| formula | symmetry | system | functional | remark | result |
|---|---|---|---|---|---|
| In3TiHfGe4Sb3P4 | P2/m, #10 | - | ML-DFT-r2SCAN | - | interband ε2 (2 eV) 23.4 |
| PtSn3CuNi16PTeSe | I4mm, #107 | - | ML-DFT-r2SCAN | - | density 9.6 g/cm³ |
| VNi3Pd2 | Cmmm | - | ML-DFT-r2SCAN | - | resistivity times mean free path along worst axis 16.7 ×10⁻¹⁶ Ω m² |
| NaLiS | Pnma | F on S's site, in the growth that favours it most | ML-r2SCAN with HSE06 band edges | further charges may be stable | formation energy with Fermi level at valence band top (charge -1) 5.69 eV |
| ordered Hf0.75Zr0.25Se | P-6m2, #187 | - | ML-DFT-r2SCAN | - | cohesive energy with spin-orbit coupling 5.55 eV/atom |
| MgRh6Sn3Si | P-6m2 | - | ML-DFT-r2SCAN | - | lowest plasma frequency 3.09 eV |
| Sr2HBr2F | P-4m2, #115 | - | ML-DFT-r2SCAN | - | r2SCAN gap without the coupling 4.85 eV |
| Ga2MgGeN4 | I-42m, #121 | absolute temperature 300 K | ML-DFT-r2SCAN | - | median lifetime (heat carriers) 61 ps |
| AcYH6 | R-3m, #166 | - | ML-DFT-HSE06 | - | predicted band gap with spin-orbit coupling 0.48 eV |
| Be2PbTl2F8 | R-3m, #166 | - | ML-r2SCAN+rVV10 | - | predicted least direct gap 5.11 eV |
| PrCa2SbO6 | P-1, #2 | - | ML-DFT-r2SCAN | - | highest polar longitudinal frequency 709 cm-1 |
| cubic zinc telluride (111)A/rhombohedral alumina(0001) | - | - | ML-r2SCAN+rVV10 | - | interface dipole 0.12 eV |
| Cu3B2Ta3O15H3 | Cc, #9 | - | ML-DFT-r2SCAN | - | magnetisation 0.030 T |
| Rh2Pt2Ag2CuZnSc8 | P-1, #2 | - | ML-DFT-r2SCAN | - | sunlight absorbed by an opaque piece 40.6 % |
| Ga6Zn2Al3 | R-3m | - | ML-DFT-r2SCAN | - | reflectance (650 nm) 90.8 % |
| tetragonal Ta2Ni(101)/cubic HfRu(100) | - | - | ML-r2SCAN+rVV10 | - | contact potential 0.10 eV |